formula; method; remark; work of separation W_sep without relaxation [J/m2]
crystalline IrWN2 on amorphous HfO2 with 4.5 O/nm² between them; ML-r2SCAN; a learned potential made the glass; 3.62
amorphous ZrO2 with a crystalline RhSr overlayer, interfacial oxygen 2 nm⁻²; ML-r2SCAN; a learned potential made the glass; 3.29
amorphous ZrO2 with a crystalline NiC overlayer; ML-r2SCAN; a learned potential made the glass; 1.74
amorphous Al2O3 with a crystalline SnZrC2 overlayer, interfacial oxygen 2 nm⁻²; ML-r2SCAN; a learned potential made the glass; 2.48
amorphous ZrO2 with an Al3Zr overlayer, interfacial oxygen 2 nm⁻²; ML-r2SCAN; a learned potential made the glass; 2.81
amorphous HfO2 with a TiSi overlayer; ML-r2SCAN; a learned potential made the glass; 2.34
IrMg on amorphous ZrO2; ML-r2SCAN; a learned potential made the glass; 2.78
amorphous Al2O3 with a largely disordered Ca3Pd overlayer, interfacial oxygen 4.5 nm⁻²; ML-r2SCAN; a learned potential made the glass; 2.70
Zr3Ga on amorphous HfSiO4; ML-r2SCAN; a learned potential made the glass; 2.25
amorphous HfO2 with an Au3Zr overlayer; ML-r2SCAN; a learned potential made the glass; 2.10
CaZr on amorphous HfO2; ML-r2SCAN; a learned potential made the glass; 3.03
amorphous Al2O3 with a Tl3Hf overlayer, interfacial oxygen 2 nm⁻²; ML-r2SCAN; a learned potential made the glass; 1.60
crystalline TiAl on amorphous HfO2; ML-r2SCAN; a learned potential made the glass; 3.18
IrY on amorphous ZrO2; ML-r2SCAN; a learned potential made the glass; 3.56
amorphous HfO2 with a crystalline Mo3VC4 overlayer, interfacial oxygen 4.5 nm⁻²; ML-r2SCAN; a learned potential made the glass; 2.93
amorphous ZrO2 with a crystalline Zr3TaN4 overlayer; ML-r2SCAN; a learned potential made the glass; 1.98
amorphous ZrO2 with a crystalline YScN2 overlayer, interfacial oxygen 4.5 nm⁻²; ML-r2SCAN; a learned potential made the glass; 4.35
crystalline Mo3AlC4 on amorphous Al2O3; ML-r2SCAN; a learned potential made the glass; 1.52
amorphous ZrO2 with a V3Si overlayer; ML-r2SCAN; a learned potential made the glass; 3.02
amorphous Al2O3 with a Ni3Sb overlayer; ML-r2SCAN; a learned potential made the glass; 0.39
amorphous SiO2 with a largely disordered AgPb overlayer; ML-r2SCAN; a learned potential made the glass; 0.07
amorphous Al2O3 with a TiN overlayer; ML-r2SCAN; a learned potential made the glass; 1.63
amorphous ZrO2 with a crystalline MoRe overlayer, interfacial oxygen 7 nm⁻²; ML-r2SCAN; a learned potential made the glass; 2.74
amorphous Al2O3 with a Ba3Rh overlayer, interfacial oxygen 2 nm⁻²; ML-r2SCAN; a learned potential made the glass; 2.21
crystalline Pb3HfC4 on amorphous HfO2 with 7 O/nm² between them; ML-r2SCAN; a learned potential made the glass; 2.56
crystalline SiN on amorphous HfO2 with 7 O/nm² between them; ML-r2SCAN; a learned potential made the glass; 4.17
amorphous ZrO2 with a Re3Lu overlayer, interfacial oxygen 2 nm⁻²; ML-r2SCAN; a learned potential made the glass; 4.05
amorphous Al2O3 with a MoW overlayer; ML-r2SCAN; a learned potential made the glass; 2.34
amorphous Al2O3 with a Re3Ir overlayer; ML-r2SCAN; a learned potential made the glass; 1.96
amorphous Al2O3 with a CrOs overlayer, interfacial oxygen 4.5 nm⁻²; ML-r2SCAN; a learned potential made the glass; 1.94
amorphous ZrO2 with an OsRe overlayer, interfacial oxygen 4.5 nm⁻²; ML-r2SCAN; a learned potential made the glass; 2.59
amorphous ZrO2 with an Au3Pt overlayer; ML-r2SCAN; a learned potential made the glass; 0.69